Estimates, from a fitted model

For each compound: ML-estimated index of refraction; ML-estimated volume per atom [Å³]; ML-estimated forbidden gap [eV]; ML-estimated melting point [K]
NaLiTeO4 (space group #159) = 1.7 11.95 3.8 1126
Tl3SbTe3 = 4.1 33.4 0.71 626
K2PdN2I2O4 = 1.9 22.2 2.3 617
CsZnF3 = 1.5 17.15 7.7 991
Li3Lu5GaBi3S15 = 2.8 21.8 1.8 1381
TbHg2SF5 = 1.8 16.40 3.5 1044
LiSbSeO5 = 1.8 13.22 4.3 1095
Li2MgS2O14H12 = 1.5 9.18 7.3 604
ScFeMnO5 = 2.4 10.74 1.5 1758
NaSm5H2O9 = 2.0 13.09 4.7 1767
Cd0.15Mn0.85S = 2.5 20.3 2.6 1497
NH4NiF3 = 1.5 8.33 4.8 656
Pb0.33Cd0.541Sr0.1226Pd0.0065F2 = 1.6 14.62 5.8 1117
AgZnH3 = 1.8 10.71 2.8 524
Cs2WO6H4 = 1.6 15.66 4.6 669
ZnBH4ClO4 (space group #85) = 1.6 10.10 6.0 675
Tl2Co2(SeO4)3 = 1.9 14.43 3.0 913
TcH4PO4 = 1.7 10.36 4.3 633
AgH6O7Cl = 1.5 10.05 4.8 382
TiSi3O8 = 1.7 13.32 4.7 1430
Mg3SiCl2O4 = 1.6 14.01 7.4 1654
K2Mg2Se3O12 = 1.6 14.30 5.1 1025
Cs2S0.5Se0.5O4 = 1.6 21.0 5.6 897
BaGaBr5 = 1.8 33.8 4.6 723
Li3KO2 = 1.6 11.55 5.3 1228
Na2YH4ClO4 = 1.6 12.42 5.9 876
Li2ZnIr3F16 = 1.6 12.32 1.7 723
Rb2CuF4 = 1.5 17.23 3.3 925
Ag2PtF6 = 1.7 14.01 2.9 681
NaCoC2O6 = 1.8 10.05 3.0 1100
Be0.6Cu0.4AgPO4 = 1.8 11.52 2.8 1162
CsMgCO3F (space group #189) = 1.6 14.51 7.1 1175